{"formula": "Sr in Pt at 450 K", "xc": "ML-r²SCAN", "ΔG_seg at grain boundaries [eV]": -1.55}
{"formula": "(100) Co2S surface", "sg": "I4/mmm, #139", "xc": "ML-r²SCAN", "work function φ [eV]": 4.78}
{"formula": "PbTiO3–SrZrO3 heterointerface (substrate: BaHf0.25Ti0.75O3(001))", "xc": "an ML model of a dielectric-dependent hybrid + SOC", "remark": "this method failed a lab check", "ΔEv (PbTiO3 relative to SrZrO3) [eV]": 1.57}
{"formula": "BaO4SrZr", "sg": "Pbam, #55", "xc": "ML-r²SCAN", "E_f [eV atom⁻¹]": -3.40}
{"formula": "O4TcTi", "sg": "C2/m, #12", "xc": "ML-r²SCAN", "average linear thermal expansivity at T = 300 K [ppm/°C]": 3.8}
{"formula": "Lu2O5Zr", "sg": "P1, #1", "xc": "ML-r²SCAN", "remark": "without LO-TO splitting", "highest Γ-point phonon frequency [cm^-1]": 704}
{"formula": "face-centered cubic Al(110)/orthorhombic Mg2SiO4(100) stack, lattice match 2", "xc": "ML-r²SCAN+rVV10 with HSE06 band edges", "remark": "this method failed a lab check", "electron barrier height [eV]": 2.37}
{"formula": "amorphous Sr30Ga9S52Te9", "xc": "ML-r²SCAN+rVV10", "remark": "a learned potential made the glass", "formation energy [eV atom⁻¹]": -1.34}